ML estimates for possibly hypothetical materials (not calculations).

Compound; Space group; Theory; Remark; Result
interface between InRu and Al2O3; -; ML-r2SCAN meta-GGA; "a learned potential made the glass; this method failed a lab check"; effective work function 3.99 eV
K2CsSbBr6; R3; ML-r2SCAN+rVV10; -; hole mass 11.2 m_e
K2CuAsS4; Fddd; ML-r2SCAN meta-GGA; -; estimated band gap 1.27 eV
scandium zirconium selenide (Sc4ZrSe4); C2/m; ML-r2SCAN meta-GGA; -; estimated band gap 0.00 eV